Approximate values from a learned model (not first-principles results):

Calculations on a dilute Ir solute in Mn in P4132 with ML-r²SCAN yield a dissolution energy from the elemental solute of -1.1 eV.

Calculations on BaWO$_4$ (101) (I4$_1$/a) on HgIn (01$\bar{1}$2) (R$\bar{3}$m) with ML-r2SCAN+rVV10 (remark: this method failed a lab check) yield a work of separation per unit area of 0.5 J m-2.

With ML-RPBE, we obtain for a (001)-oriented surface of ZnFe$_3$B$_2$ in C2/m an O adsorption energy (RPBE) of -0.3 eV.

Calculations on Au$_3$Pt$_2$K in R3 with ML-r²SCAN yield a modulus of elasticity in shear of 36 GPa.

Calculations on Ti4GaRu3O12 in Cm with ML-HSE yield a predicted VBM–CBM gap of 0.7 eV.

Calculations on the RhW/a-HfO$_2$ interface with ML-r²SCAN (remark: a learned potential made the glass) yield an unrelaxed W$_{ad}$ of 2.3 J m-2.

Calculations on TiPbCa$_2$O$_6$ in P4mm with ML-r2SCAN, without spin-orbit coupling, over all directions yield a m$_e$* of 0.5 m_e.

Calculations on Ge$_{30}$MnGaO$_{32}$ in P4/mmm with ML-r2SCAN+U yield a formation enthalpy of -1.3 eV per atom.

With ML-r2SCAN+U, we obtain for KMn3VCr3O12 in Cmm2 a formation enthalpy of -2.2 eV per atom.

Calculations on Ti$_{12}$Zr$_3$PtO$_{32}$ in C2 with ML-HSE yield a predicted VBM–CBM gap of 3.4 eV.

Calculations on the TiN (001)/Sr-terminated SrHfO$_3$ (101) interface with ML-r2SCAN+rVV10 with HSE06 band edges yield a Schottky barrier to the conduction band of 1.2 eV.

With ML-r²SCAN, we obtain for Y4NCl5 in P-62m a formation enthalpy of -2.2 eV per atom.

Calculations on the Ag interstitial in cubic pyrochlore calcium pyrotantalate with an ML model of the study of a defect (r2SCAN, against HSE06's band edges, with one trapped carrier's self-interaction removed) (remark: further charges may be stable) yield a defect formation energy for a midgap Fermi level, minimized over the allowed atomic chemical potentials of 3.4 eV.

Calculations on LiCl (100) (Fm$\bar{3}$m)/RbDyO$_2$ (10$\bar{1}$4) (R$\bar{3}$m) with ML-r2SCAN+rVV10 with HSE06 band edges (remark: 4f levels left out) yield a valence band offset ΔE$_v$ (positive if lower in RbDyO$_2$) of -1.7 eV.

Calculations on Al$_8$PdRh$_2$ in P$\bar{1}$ with ML-r²SCAN yield an α$_V$/3 at room temperature of 10 ppm/°C.

Calculations on SrTiO$_3$ (100) (Pm$\bar{3}$m)/RbLuO$_2$ (10$\bar{1}$4) (R$\bar{3}$m) with ML-r2SCAN+rVV10 with HSE06 band edges yield a valence band offset ΔE$_v$ (positive if lower in RbLuO$_2$) of 0.2 eV.